Surrogate-model predictions for materials that may not exist:

| Formula | Symmetry | Functional | Formation energy per atom [eV atom⁻¹] |
|---|---|---|---|
| Hf8Ta7MoP8S8 | Imm2 | ML-r²SCAN | -1.3 |